Machine-learning estimates, not calculations

Crystal & Space group & Case & Theory & Remark & Result \\
\hline
sapphire (aluminum(III) oxide) & - & calcium–niobium defect pair (CaAl–NbAl) & ML-estimated HSE06 hybrid DFT & shallow levels aren't counted & transition level below conduction band (-2/-3) 0.02 eV \\
4H-SiC & P63mc & F on C's site next to In on C's site & ML-HSE06 hybrid DFT & shallow levels aren't counted & transition level below conduction band (+1/0) 1.63 eV \\